Surrogate-model predictions for known or invented materials.

* tetragonal Mg2GaCo3Si2Au3 (space group P4mm): ML-r²SCAN ρλ product along the best axis 13.5 ×10⁻¹⁶ Ω m²
* tetragonal CaCo2Ta2 (space group P4/mmm): ML-r²SCAN ρλ product along the best axis 16.8 ×10⁻¹⁶ Ω m²
* rhombohedral Sr8CrO6 (space group R-3): ML-r2SCAN+rVV10 ρλ product along the best axis 58.9 ×10⁻¹⁶ Ω m²
* orthorhombic TiCaAs (space group Fddd): ML-r²SCAN ρλ product along the best axis 36.0 ×10⁻¹⁶ Ω m²
* trigonal Ca2Ni3PdAu8 (space group P3): ML-r²SCAN ρλ product along the best axis 16.9 ×10⁻¹⁶ Ω m²
* monoclinic Ba2Sr2GaPb3 (space group Cm): ML-r²SCAN ρλ product along the best axis 33.1 ×10⁻¹⁶ Ω m²
* orthorhombic Yb3Ni3Al (space group Cmcm): ML-r²SCAN ρλ product along the best axis 13.3 ×10⁻¹⁶ Ω m²
* tetragonal CrTa2O6 (space group P4_2/mnm): ML-r2SCAN+U ρλ product along the best axis 32.5 ×10⁻¹⁶ Ω m²
* orthorhombic Rh5PAs2 (space group Pbam): ML-r²SCAN ρλ product along the best axis 15.1 ×10⁻¹⁶ Ω m²
* tetragonal Ca2Pt4In3Si (space group P4/mmm): ML-r²SCAN ρλ product along the best axis 13.1 ×10⁻¹⁶ Ω m²
* orthorhombic Tb2SP2 (space group Pnma): ML-r²SCAN ρλ product along the best axis 141 ×10⁻¹⁶ Ω m²
* tetragonal ScFe4B2 (space group P4_2/mnm): ML-r²SCAN ρλ product along the best axis 11.8 ×10⁻¹⁶ Ω m²